Formula, Symmetry, System, Method, Remark, Result
La2FeRh3As4, P-4m2, -, ML-r2SCAN, -, plasma frequency 2.19 eV
Nb3VC2As2, P3m1, -, "ML-r2SCAN, quasi-harmonic to first order", -, mean linear thermal expansion at 300 K by r2SCAN 7.1 10⁻⁶/K
HfMoSb4, Cm, (110)-oriented surface, ML-RPBE, -, adsorption energy of N by RPBE -0.36 eV
BaHf/HfSiO4 interface, -, -, ML-r2SCAN, a learned potential made the glass; this method failed a lab check, effective work function 3.61 eV
F-43m CdTe(110) on I-42m Ag2BaGeS4(100), -, -, ML-r2SCAN+rVV10, this method failed a lab check, work of separation 0.45 J/m²
strontium monoselenide, Fm-3m, point defect Nd(Sr), ML-r2SCAN with HSE06 band edges, further charges may be stable; 4f levels left out, transition level above valence band (+1/0) 2.96 eV
N2Al2OS3, C2, "O vacancy, in the growth that favours it most", ML-r2SCAN with HSE06 band edges, further charges may be stable, formation energy with Fermi level in mid gap 1.83 eV
AlB, R-3m, (01-12)-oriented surface, ML-r2SCAN, -, work function 4.10 eV
Sr3Ag4Ga7, C2/m, (51-2)-oriented surface, an ML model of the study of adsorption in HSE06+D4 (starting from r2SCAN's structures), -, adsorption energy of S by HSE06+D4 -1.97 eV
PZT 25/75, I4mm, "diffusion of interstitial lead, ion charge: 2, path: the easiest", ML-r2SCAN on a learned potential's paths, -, migration barrier 0.10 eV
Mo(111)/1L α-In2Se3 (tetrahedral In down), -, -, ML-r2SCAN+rVV10, -, unrelaxed work of separation 4.82 J/m²
CuBi3As8, P-3m1, (10-12)-oriented surface, ML-r2SCAN+rVV10, -, surface energy 0.47 J/m2
Mg3Bi4Te4Pd, R3m, -, ML-r2SCAN, -, energy of formation -0.49 eV/atom
Sr4CaO5, I4/m, "point defect Sn(Ca), at the allowed chemical potentials that minimize its formation energy", ML-r2SCAN with HSE06 band edges, further charges may be stable, formation energy with Fermi level in mid gap 0.51 eV
β-Ga2O3/β-(AlxGa1−x)2O3 (x = 0.75) heterostructure on a (−201) β-Ga2O3 substrate, -, -, an ML model of a dielectric-dependent hybrid + SOC, this method failed a lab check, hole barrier from the first layer into the second 0.36 eV
non-crystalline HfTiAlOx (Hf:Ti:Al = 41:40:19), -, -, ML-r2SCAN, a learned potential made the glass, static dielectric constant 20.1